compound, functional, remark, electron barrier [eV]
LuRh2(100)/BaSrTi2O6(110) [perovskite (100)] interface, ML-r2SCAN+rVV10 with HSE06 band edges, this method failed a lab check, 0.18
I4/mcm Nb5Si3(110) on P42/mnm ZnF2(100), ML-r2SCAN+rVV10 with HSE06 band edges, this method failed a lab check, 1.14